R-3m Sr2NI(0001) on Imma BaPbO3(121); ML-r2SCAN+rVV10 (remark: this method failed a lab check); work of separation W_sep 0.6 J m-2
In0.4375Al0.5625As0.8125P0.1875/In0.8125Ga0.1875As0.4375P0.5625 heterojunction, strained to InP (001); ML-HSE06 + SOC (remark: this method failed a lab check); ΔE_v (In0.4375Al0.5625As0.8125P0.1875 relative to In0.8125Ga0.1875As0.4375P0.5625) -0.1 eV
film of ScPd3 on O-terminated diamond (111); ML-DFT-r2SCAN; areal energy density of the interface -3.8 J m-2
monolayer arsenene on ZrN(100); ML-r2SCAN+rVV10 with HSE06 band edges (remark: this method failed a lab check); electron barrier height 0.3 eV
CsReO4 (space group I41/a); ML-PBE0; ε_∞ 2.3
BaAgSe2O6 (space group C2/c), T = 300 K; ML-DFT-r2SCAN; monoisotopic lattice thermal conductivity 1.5 W m-1 K-1
a-Ge8As8Te45S39; ML-r2SCAN+D3 (remark: a learned potential made the glass); energy of formation per atom 0.0 eV/atom
In0.3125Ga0.6875As0.75P0.25/HgSe heterojunction, strained to GaAs (001); ML-HSE06 + SOC (remark: this method failed a lab check); ΔE_v (In0.3125Ga0.6875As0.75P0.25 relative to HgSe) -0.1 eV
Cu2(TeO3)3·3H2O (space group R3c); ML-DFT-HSE06; estimated VBM–CBM gap 3.8 eV
Y4N2SbS (space group P-6m2); ML-DFT-r2SCAN; bulk modulus B 111 GPa
Cu2BaSb2 (space group P4/nmm); ML-DFT-r2SCAN; bulk modulus B 64 GPa
NbTaDyCaAs4 (space group Pnma); ML-r2SCAN, quasi-harmonic to first order; mean linear thermal expansion coefficient at 300 K from r2SCAN 10 ppm/K
Rh3BaBAs (space group Cmcm); ML-DFT-r2SCAN; formation energy from the elements -0.6 eV/atom
MnBr2 in bilayer form; ML-r2SCAN+rVV10 (remark: this method failed a lab check); ideal work of separation 0.20 J m-2
ZnAl2O4 (001)/Pb (111) interface; ML-r2SCAN+rVV10 (remark: this method failed a lab check); work of separation W_sep 0.4 J m-2
(113)-oriented Mo2Ni6O9 surface (space group P-1); ML-DFT-r2SCAN; surface energy γ 1.2 J m-2
BaNiPt (space group P63/mmc); ML-r2SCAN+rVV10; plasma energy 2.4 eV
Al2Ba (space group Imma), aluminum vacancy (V_Al) diffusion, path: the easiest; ML-r2SCAN on a learned potential's paths; E_m 1.0 eV
SrPTe3 (space group P2_1/c); ML-r2SCAN+rVV10; hole effective mass 1.3 m₀
K2NiF4-type Ba2ZrS4 (001) contacted by MgCu2-type HfMo2 (111); ML-r2SCAN+rVV10 with HSE06 band edges (remark: this method failed a lab check); electron barrier height -0.9 eV
trigonal MgBr2 (0001)/tetragonal Y2BiO2 (001) junction, fit 2; ML-r2SCAN+rVV10 (remark: this method failed a lab check); work of separation W_sep 0.5 J m-2
PtEuGe3 (space group I4mm); ML-r2SCAN+rVV10; bulk modulus B 98 GPa
SnCdAg2S4 (space group I-42m), Li_Cd center; ML-DFT-HSE06 (remark: further charges may be stable); trap level E_t − E_v (-/0) 0.1 eV
amorphous SiO2/HfO2 gate stack with 50% Ge–50% Pr oxide dipole layer; ML-DFT-r2SCAN (remark: a learned potential made the glass; this method failed a lab check; the HfO2 is largely crystalline); threshold-voltage change (ΔV_TH) -0.34 V
LiCa2O2F (space group R-3m); ML-DFT-r2SCAN; formation energy from the elements -3.1 eV/atom
amorphous Ga54Ta46 oxide; ML-r2SCAN+rVV10 (remark: a learned potential made the glass); mass per unit volume 6.4 g/cm3
P63mc PbI2(0001) [4H polytype] on Fd-3m MgIn2S4(100); ML-r2SCAN+rVV10 with HSE06 band edges; ΔE_v (PbI2 relative to MgIn2S4) 0.9 eV
GaNaIn2I4 (space group P2/m); ML-r2SCAN+rVV10; average electron effective mass 0.3 m₀
Cd2PI (space group Pna21), (010) surface; ML-DFT-r2SCAN; VBM depth below vacuum 5.7 eV
Cu3RuY4 (space group Pm); ML-r2SCAN+rVV10; shear modulus of elasticity 26 GPa
a-HfO2 covered by Pt3Ag; ML-DFT-r2SCAN (remark: a learned potential made the glass; this method failed a lab check); EWF 4.7 eV
Mg3Sr (space group Cmcm); ML-DFT-r2SCAN; formation energy from the elements 0.0 eV/atom